Estimates, from a fitted model

For each compound: ML-estimated enthalpy of formation [eV/at.]; ML-estimated shear modulus μ [GPa]
Y8Te9: -1.7 22
MnHg2S4: -0.43 15
Li7Bi2: -0.59 22
BeCo4P2H2O11: -1.9 42
Bi0.93Sb0.07: 0.01 13
Li2Ga0.75Cu0.25: -0.21 21
NaAlTi2O6: -3.2 72
FeTeO4: -1.4 60